Rough figures, taken from calculations and perturbed at random

formula; space group; case; theory; remark; result
zinc-blende GaAs; -; Mg substituting for Ga next to S replacing an As atom; approximate HSE06; -; Fermi-level-dependent binding energy at the conduction band's bottom 1.05 eV
wurtzite ZnO; P63mc; nearest-neighbor pair of sodium at a zinc site and gallium on the zinc site; approximate HSE06; a level of Na_Zn may be missing; neutral binding energy 2.64 eV
4H-SiC; -; interstitial N atom paired with a single As atom replacing Si at nearest-neighbour distance; approximate HSE06; N_i can rearrange into a lower defect; binding energy (attraction positive) for As_Si(+1) + N_i(0) → As_Si–N_i(+1) 0.68 eV
beta-Ga2O3; C2/m; nearest-neighbour configuration of one Li atom in an interstitial position and Li at a site normally held by Ga; approximate HSE06; -; binding energy (positive if they attract) (Li_Ga(-2) + Li_i(+1) → Li_Ga–Li_i(-1)) 2.21 eV
Sc2O3; -; B_Sc + V_Sc complex in the -3 charge state, bixbyite; approximate r2SCAN; -; activation energy for migration (in all three dimensions) 2.91 eV
GaN; P63mc; As migration by the interstitial mechanism, wurtzite, charge -1; approximate HSE06; In r2SCAN a form with the displaced host atom further from the guest, or the host further rearranged, lies up to 0.3 eV below the lowest compact form; hopping barrier for long-range diffusion (within the (0 0 1) plane) 1.88 eV
baddeleyite-type HfO2; -; La_Hf-S_O pair; approximate HSE06; a level of La_Hf–S_O may be missing; binding energy (positive if they attract) (La_Hf(-1) + S_O(0) → La_Hf–S_O(-1)) 0.29 eV
diamond cubic Si; -; complex of substitutional indium on the silicon sublattice and an extra, interstitial sodium atom; approximate HSE06; -; complex binding energy for total charge 0 0.85 eV
orthorhombic Si2N2O; -; diffusing In interstitials in charge state +1; approximate r2SCAN; -; migration barrier (along [0 0 1]) 0.73 eV
α-Al2O3; -; empty O lattice site with one Zn atom in place of a host Al atom as its nearest neighbour; approximate HSE06; -; E(0/-1) − E_VBM 3.76 eV
HfZrO4; Pc; Al_Hf substitution, an ordered alloy; approximate HSE06; -; 0/-1 ionization level above the VBM 1.33 eV
zinc-blende InP; -; Be on In's site next to a vacancy of P; approximate HSE06; -; binding energy, neutral complex from neutral partners 1.87 eV